Calculated results with some random noise added

Interstitial boron diffusion in bcc niobium was studied in approximate r2SCAN, where its barrier to long-range migration in three dimensions equals 0.29 eV. Interstitial argon diffusion in zinc-blende gallium arsenide (q = 0) was studied in approximate r2SCAN, where its barrier to long-range migration in three dimensions equals 1.24 eV. Ag migration by the interstitial mechanism in LiTaO3 (R3c) (rhombohedral, charge +2, unpaired electrons: 1) was studied in approximate r2SCAN, where its migration barrier within the (0 0 1) plane equals 1.73 eV. Within approximate HSE06, interstitial zinc diffusion in zinc-blende aluminum arsenide (q = 0) is found to have a barrier to long-range migration in three dimensions of 1.45 eV.